Neither calculated nor measured, every value below is a machine-learned model's estimate of what the named method would find. Some random noise has been added.

For reference, the surrogate DFT (r2SCAN) interface segregation energy for copper at an interstitial site at the boundary between Si(001) and a film of Y$_{5}$Ge$_{3}$ (remark: an idealized interface) is about -1.2 eV.
Applied to a single phosphorus atom replacing Si at the plane of contact between WSi$_{2}$ (MoSi2 type) and SiGe(110) (remark: an idealized interface), surrogate DFT (r2SCAN) gives the interface segregation energy (lowest-energy interface site minus semiconductor bulk site) as -1.0 eV.
The table lists the surrogate DFT (r2SCAN) segregation energy (final minus initial energy as the dopant leaves the semiconductor interior for the best interface site) for the zinc-on-Si substitution located at the Si(110)/W (bcc) boundary (remark: an idealized interface) as -1.1 eV.
If surrogate DFT (r2SCAN) is used for substitutional aluminum on the Si site at the Hf$_{4}$CuSi$_{4}$/Si(001) interface (remark: an idealized interface), the resulting segregation energy (minimum dopant energy over interface sites minus its energy within the semiconductor) is -1.63 eV.
With the surrogate DFT (r2SCAN) functional, the energy of segregation (dopant at the optimal interface site minus dopant in the semiconductor) for the Sr/Ge(111) heterointerface hosting the Mg_Ge substitutional defect (remark: an idealized interface) works out to -0.67 eV.
At the surrogate DFT (r2SCAN) level, the dopant segregation energy (best interface site relative to the semiconductor interior, negative if the interface is preferred) for antimony on a host lattice site at the plane of contact between WSi$_{2}$ and Ge(001) (remark: an idealized interface) is -1.43 eV.
Applied to the zinc-on-Si substitution at the interface between RhGa and SiGe(110) (remark: an idealized interface), surrogate DFT (r2SCAN) gives the interfacial segregation energy as about -0.9 eV.
Applied to titanium at an interstitial site at the interface that Si$_{3}$Ge(001) forms with amorphous Al$_{2}$O$_{3}$ (remark: an idealized interface; a learned potential made the glass), surrogate DFT (r2SCAN) gives the dopant segregation energy as about -2.07 eV.
Next is a single sulfur interstitial placed at the amorphous La$_{2}$O$_{3}$-on-Si(001) interface (remark: an idealized interface; a learned potential made the glass), where surrogate DFT (r2SCAN) puts the segregation energy (final minus initial energy as the dopant leaves the semiconductor interior for the best interface site) at -2.78 eV.
With exchange and correlation described by surrogate DFT (r2SCAN), the segregation energy (best interface site versus semiconductor bulk, negative values favour pile-up) for Pd (fcc) on SiGe(001) with substitutional antimony at the interface (remark: an idealized interface) is -1.0 eV.
Surrogate DFT (r2SCAN) | zinc substituting for Si sitting between the LaIr$_{2}$ film and the SiGe(001) surface (remark: an idealized interface) | segregation energy (minimum dopant energy over interface sites minus its energy within the semiconductor) | -0.8 eV
The value we adopt for the surrogate DFT (r2SCAN) dopant segregation energy (best interface site relative to the semiconductor interior, negative if the interface is preferred) of the Ru_i defect at the interface that Si(111) forms with Mo$_{3}$Ge (remark: an idealized interface) is -2.9 eV.
We consider an interstitial chromium atom at the Y (hcp)/Si(110) interface (remark: an idealized interface), for which the surrogate DFT (r2SCAN) solute segregation energy (energy with the dopant at its preferred interface site less that with it in the semiconductor) is -2.5 eV.
Going by surrogate DFT (r2SCAN), the segregation energy (negative when the best interface site is more stable than a site inside the semiconductor) for nitrogen occupying one Si site at the junction of ZrSi and Si(110) (remark: an idealized interface) should be -2.22 eV.
